Surrogate-model predictions

surrogate HSE run on beta-gallia in C2/m, monoclinic, B_Ga-Ti_Ga pair finished: complex binding energy for B_Ga× + Ti_Ga• -> (B_Ga–Ti_Ga)• (positive means attraction) = 0.15 eV
ML-estimated HSE run on diamond cubic Si in Fd-3m, In on Si's site next to interstitial vanadium (V, which isn't a vacancy) finished: complex binding energy for neutral defects (positive means attraction) = 1.54 eV
ML-predicted HSE run on α-gallium(III) nitride, Ge_Ga-Clᵢ pair finished: complex binding energy for Ge_Ga• + Clᵢ× -> (Ge_Ga–Clᵢ)• (positive means attraction) = 0.07 eV
ML-HSE run on alpha-aluminium oxide, Cu_Al-La_Al pair finished: complex binding energy for neutral defects (positive means attraction) = 0.84 eV
surrogate HSE run on monoclinic hafnium dioxide, P_Hf-Y_Hf pair (remark: shallow levels aren't counted) finished: transition level ε(1+/0) measured from the VBM = 0.58 eV
ML-predicted HSE run on h-BN in P63/mmc, O on N's site next to Zn on B's site finished: complex binding energy for EF at the VBM (positive means attraction) = 1.36 eV
surrogate r²SCAN run on rutile titania, Niᵢ diffusion, +1 charge state finished: migration barrier = 0.44 eV
ML-predicted HSE run on α-quartz SiO2 in P3221, Cd on Si's site next to F on O's site (remark: shallow levels aren't counted) finished: transition level ε(1+/0) measured down from the CBM = 7.11 eV
surrogate r²SCAN run on zinc-blende aluminum arsenide, Sᵢ diffusion, +2 charge state finished: migration barrier = 1.3 eV
ML-r²SCAN run on orthorhombic disilicon dinitride oxide, Cᵢ diffusion, neutral finished: migration barrier = 1.98 eV
ML-r²SCAN run on zinc-blende ZnS, sulfur-vacancy-assisted migration of sulfur-site bromine, +3 charge state finished: migration barrier = 1.64 eV
ML-predicted HSE run on 4H-silicon carbide in P6₃mc, hexagonal, Be_Si-Pt_Si pair (remark: shallow levels aren't counted) finished: transition level ε(1-/2-) measured from the VBM = 1.4 eV
estimated HSE run on monoclinic zirconium oxide in P2₁/c, monoclinic, Hf_Zr-Zrᵢ pair finished: complex binding energy for Hf_Zr× + Zrᵢ••• -> (Hf_Zr–Zrᵢ)••• (positive means attraction) = 0.13 eV
ML-r²SCAN run on Ge in Fd-3m, Ag migration by the vacancy mechanism, diamond-cubic, on Ge's site, paired with a vacancy of Ge, charge -2 finished: migration barrier = 1.17 eV
surrogate HSE run on antiferrodistortive strontium titanium oxide, Liᵢ-Mnᵢ pair (remark: shallow levels aren't counted) finished: transition level ε(2+/1+) measured from the VBM = 2.74 eV
estimated HSE run on wurtzite zinc(II) oxide, Al_Zn-Feᵢ pair finished: complex binding energy for EF at midgap (positive means attraction) = -0.65 eV